These calculated values have been blurred a little, so none is exact.

For a system consisting of F in an interfacial interstitial site of the Si₀.₅Ge₀.₅/Si(110) heterostructure (incorporated dose: 1.19x10^14 at/cm2) (remark: the alloy is an ordered stand-in), the approximate r2SCAN interface segregation energy E_seg with respect to bulk Si is about -0.06 eV.
Approximate r²SCAN (VASP, relaxed) predicts the electron injection barrier shift for Ga for Si in plane 2 (site 1, with 4 Si as neighbours) at a contact of amorphous Ti0.33Si0.67 on Si, sample 1 to be 0.31 eV.
For a complex of a Zn interstitial and a Na-for-Zn substitution in wurtzite zinc oxide (P6₃mc) (remark: Na_Zn–Zn_i(+1) has rearranged away from the named sites; a level of Na_Zn may be missing), the binding energy (neutral defects, isolated defects minus complex) expected from approximate HSE06 is about 5.0 eV.
The entry for a complex of an interstitial H atom and an interstitial H atom in CuAu-type In₀.₅Ga₀.₅As (alloy in an ordered configuration) records the approximate HSE06 binding energy (neutral defects, isolated defects minus complex) as about 1.7 eV.
With approximate r2SCAN, the activation barrier for 3D migration (upper bound) for migration of the Cr interstitial in ordered Hf₀.₅Zr₀.₅O₂ (Pc, ordered ferroelectric, neutral charge state, unpaired electrons: 2) (remark: If the spin changes on the way, to 4 unpaired electrons, the barrier in r2SCAN could be as low as 1.94 eV; If the spin changes on the way, to 4 unpaired electrons, the barrier in HSE06 could be as low as 1.79 eV) is about 3.71 eV.
